Surrogate-model predictions

Fd-3m HfMo2(111) on P-3m1 Pr2O3(0001) / ML-predicted r²SCAN+rVV10 (remark: this method failed a lab check: work of separation) / work of separation W_sep: 2.09 J/m²
Ce(001) on SiO2(111) (α-cristobalite structure) / ML-predicted r²SCAN+rVV10 (remark: this method failed a lab check: a work of adhesion's change between two substrates) / work of separation W_sep: 1.7 J/m²
TmIn3(100) deposited on Te2SO7(010) / ML-predicted r²SCAN+rVV10 (remark: this method failed a lab check: work of separation) / work of separation W_sep: 1.17 J/m²
ErAs(100) deposited on TiGe2(111) / ML-predicted r²SCAN+rVV10 / work of separation W_sep: 1.06 J/m²
hexagonal MoTe2(0001) deposited on SnF3(111) / ML-predicted r²SCAN+rVV10 / work of separation W_sep: 0.16 J/m²
Co2MnSi(110) deposited on NbAu2(10-10) / ML-predicted r²SCAN+rVV10 / work of separation W_sep: 4.03 J/m²
AgCuS(010) deposited on ScF3(100) / ML-predicted r²SCAN+rVV10 / work of separation W_sep: 0.6 J/m²
ScS(100) deposited on polar orthorhombic ZrO2(110) / ML-predicted r²SCAN+rVV10 (remark: this method failed a lab check: work of separation) / work of separation W_sep: 1.78 J/m²
RbErO2(10-14) deposited on PbTi3O7(001) / ML-predicted r²SCAN+rVV10 / work of separation W_sep: 1.59 J/m²
CoSi(100) deposited on Pm(0001) / ML-predicted r²SCAN+rVV10 / work of separation W_sep: 3.4 J/m²
Ir2Si(001) deposited on WO3(001) / ML-predicted r²SCAN+rVV10 (remark: this method failed a lab check: work of separation) / work of separation W_sep: 0.94 J/m²
MgCu2(111) deposited on V(110) / ML-predicted r²SCAN+rVV10 / work of separation W_sep: 4.02 J/m²